Estimates, from a fitted model

For each compound: ML-estimated elastic modulus E [GPa]; ML-estimated fusion temperature [kelvin]
KYSe2S8: 26 735
Er0.667Yb0.667Lu0.667Si2O6.92S0.08: 190 2169
Ir3Mg4: 140 1450
SeH2: 11 298
Y2S0.1O2.9: 170 2516
SnH: 37 410
V3Co: 260 1796
PrAl1.1Si0.9: 140 1784
LaMgFeCo2Ge3: 150 1413
Cr2V8C9N: 390 2350
Si0.8Ge0.2C: 430 2563
TbRh2B2C: 170 2007
TaC0.8946N0.0994: 500 3636
Ti0.252Mn0.108Ta0.43V0.21C: 450 2720
Ti0.09Pd0.91: 170 1632
Zr7Nb3C7N3: 430 3126